| Crystal | Symmetry | Case | Theory | Remark | Ionization potential [eV] |
|---|---|---|---|---|---|
| Ca$_4$V$_2$WO$_8$F$_4$ (1 0 0) | P1 | - | ML-r2SCAN+rVV10 | - | 3.45 |
| Ca$_2$Mg$_6$Ta$_3$NbN$_{12}$ (1 0 0) | P2$_1$ | - | ML-r²SCAN | - | 4.02 |
| LiMn$_2$MoO$_4$ (1 1 4) | I4/mmm | - | ML-r2SCAN+U | - | 3.62 |
| AgSbTeO6 | Imma | (011) surface | ML-r²SCAN | - | 5.53 |
| In$_2$CeS$_5$ (0 0 1) | P$\bar{1}$ | - | ML-r2SCAN+rVV10 | - | 6.45 |
| Mg₂BeAg₆Ge₃O₁₂ | Cm | (1 0 0) surface | ML-r2SCAN+rVV10 | - | 5.81 |
| GaO(NbO$_3$) | C2/c | (1 1 $\bar{1}$) surface | ML-r2SCAN+rVV10 | - | 7.51 |
| HfSnO$_4$ (1 0 0) | I4$_1$/amd | - | ML-r2SCAN+rVV10 | - | 7.57 |
| CaZnSb$_2$O$_7$ (1 0 $\bar{4}$) | P2$_1$/c | - | ML-r²SCAN | - | 6.56 |
| Ag$_2$As$_7$I (2 1 0) | P2$_1$3 | - | ML-r²SCAN | - | 5.21 |
| LiBaAgGeS$_4$ (0 0 1) | P2$_1$/c | - | ML-r²SCAN | - | 5.16 |
| Ca$_2$BiO$_2$(PO$_4$) | Cmc2$_1$ | (1 3 0) surface | ML-r²SCAN | - | 5.00 |
| TiP$_3$N$_6$ (0 3 1) | Pnnm | - | ML-r2SCAN+rVV10 | - | 5.16 |
| Ge$_2$S$_3$ (0 0 1) | C2/c | - | ML-r²SCAN | - | 6.26 |
| BaSrSc$_4$O$_8$ (0 1 1) | Pmc2$_1$ | - | ML-r²SCAN | - | 4.95 |
| Sr$_4$Sn$_{11}$NbO$_{16}$ (0 1 0) | P1 | - | ML-r²SCAN | - | 3.85 |
| InAlO$_3$ (1 0 0) | C2/m | - | ML-r²SCAN | - | 6.86 |
| KLiPrNbO5 | P4/nmm | (001) surface | ML-r²SCAN | 4f levels left out | 4.47 |
| ZrMoO4 | P-1 | (010) surface | ML-r2SCAN+U | - | 5.50 |
| Cs$_3$Cu$_2$O$_5$ (0 1 0) | Cmcm | - | ML-r2SCAN+U | - | 3.91 |
| Sr4Sb2Te | Pnma | (001) surface | ML-r2SCAN+rVV10 | - | 3.29 |
| Bi2O3 | Pbcn | (100) surface | ML-r2SCAN+U | - | 5.14 |
| AlSI (0 1 0) | Pca2$_1$ | - | ML-r²SCAN | - | 6.62 |
| Sr2ZnSeO6 | I4/m | (110) surface | ML-r²SCAN | - | 4.82 |
| AgCrSi2O6 | C2/c | (11-1) surface | ML-r²SCAN | - | 5.91 |
| Ca$_4$Ga$_6$O$_{12}$S (1 1 0) | I$\bar{4}$3m | - | ML-r²SCAN | - | 4.90 |
| Ba$_4$YBi$_2$TaO$_{12}$ (2 0 $\bar{1}$) | Cm | - | ML-r²SCAN | - | 3.63 |
| Al$_2$Te$_2$S (11$\bar{2}$0) | P6$_1$ | - | ML-r2SCAN+rVV10 | - | 5.89 |
| ordered Cs$_{0.5}$Rb$_{1.5}$Se (2 0 1) | C2/m | - | ML-r²SCAN | - | 2.78 |
| Ca$_2$ZrO$_4$ (2 0 1) | Pnma | - | ML-r2SCAN+U | - | 5.13 |
| Li$_4$PbO$_4$ (0 1 0) | P$\bar{1}$ | - | ML-r²SCAN | - | 5.74 |
| ordered As$_2$Se$_{1.5}$S$_{1.5}$ (1 0 0) | Pmc2$_1$ | - | ML-r2SCAN+rVV10 | - | 5.56 |